Rough figures, taken from calculations and perturbed at random

With approximate HSE06, we obtain for a Ca-on-Hf substitution adjacent to a Sn-on-Hf substitution in baddeleyite-type HfO2 (remark: the host may rearrange around Ca_Hf–Sn_Hf(0); the host may rearrange around Ca_Hf(0)) a binding energy (positive = bound) for Ca_Hf^0 + Sn_Hf^0 ⇌ (Ca_Hf-Sn_Hf)^0 of 0.5 eV.